Learned estimates of DFT results (not first-principles results).

Crystal	Symmetry	Case	Functional	Remark	Result
Li25AlAs13	Pmmm	-	ML-r2SCAN meta-GGA	-	shear modulus 32.6 GPa
Ba3Tb2Br2O5	R3	-	ML-r2SCAN meta-GGA	-	hole mass 4.0 m_e
NaSr5C5N2	Pmmn	v_N^0 center, N-rich	ML-r2SCAN meta-GGA	-	defect formation energy 2.65 eV
interface between Os(0001) and VN(001)	-	-	ML-r²SCAN+rVV10	this method failed a lab check	work of separation 2.74 J/m²
SrIr2Al10	Cmcm	-	ML-r2SCAN meta-GGA	-	estimated band gap 0.00 eV
SnZr15O32	P1	-	ML-r2SCAN meta-GGA	-	energy of formation -3.63 eV per atom
a-SiLaAlTiON (17.9 at.% Si, 10.8 at.% La, 5.6 at.% Al, 3 at.% Ti, 55.9 at.% O and 6.9 at.% N)	-	-	ML-r2SCAN meta-GGA	a learned potential made the glass	formation energy -3.01 eV/atom
hexagonal TiSe(10-10) on top of tetragonal Ba2ZnN2(001)	-	-	ML-r²SCAN+rVV10 with HSE06 band edges	this method failed a lab check	electron barrier 0.93 eV
Sc5MnPt6	Immm	(103) surface	ML-r2SCAN meta-GGA	-	work function 3.63 eV
amorphous Ge0.6Si0.4O2 on Ga2AsSb	-	-	ML-r²SCAN with hybrid band edges	a learned potential made the glass; this method failed a lab check	electron barrier 2.22 eV
β-Al1.25In0.5Ga0.25O3/β-Al1.25In0.25Ga0.5O3 on β-Ga2O3(010)	-	-	an ML model of a dielectric-dependent hybrid + SOC	this method failed a lab check	hole barrier from the first layer into the second -0.01 eV
YAuSi	P-6m2	(10-12) surface	ML-r2SCAN meta-GGA	-	surface energy 1.29 J/m²
NaHf2Rh	P4/nmm	-	ML-DFT (PBEsol)	-	energy of formation -0.26 eV per atom
bismuth in platinum at 400 K	-	-	ML-r2SCAN meta-GGA	-	free energy of segregation to grain boundaries -0.76 eV
CsPO3	Pnma	-	ML-r2SCAN meta-GGA	without LO-TO splitting	top optical phonon 1290 cm⁻¹
SrB6S10	P-43m	-	ML-r2SCAN meta-GGA	without LO-TO splitting	top optical phonon 845 cm⁻¹